Approximate values from a learned model for real and hypothetical materials (not first-principles results)

crystal; symmetry; system; functional; remark; result
W3RhPt12(2-1-11) slab; P312; -; ML-RPBE; -; RPBE adsorption energy of O -0.45 eV
amorphous magnesium aluminum yttrium oxynitride (Mg0.55Al0.39Y0.06O1.067N0.106); -; -; ML-DFT-r2SCAN; a learned potential made the glass; per-atom formation energy -2.78 eV/atom
Ti4Ag2O9; C2/m; Mn substitutional on Ti (Mn_{Ti}); ML-DD-RSH-CAM; further charges may be stable; ε(+/0) − Ev 0.21 eV
BaTb4TeS8; Pbca; -; ML-r²SCAN+rVV10 and HSE06; -; static relative permittivity 17.2
Ga2Te3 (gallium(III) telluride); Cc; native Ga interstitial (Ga_{i}); ML-DFT-HSE06; further charges may be stable; ε(+/0) − Ev 1.37 eV
crystalline IrW on amorphous ZrO2; -; -; ML-DFT-r2SCAN; a learned potential made the glass; work of separation W_sep without relaxation 3.13 J/m2
IrMo6Ge; Pm-3; neutral Ge vacancy (V_{Ge}), Ge-rich; ML-DFT-r2SCAN; -; defect formation energy 3.29 eV
LaB6 contact to Si(110), with Er segregated at the interface; -; -; ML-r²SCAN with HSE06 band edges; "this method failed a lab check; 4f levels left out"; Schottky barrier Φn 0.32 eV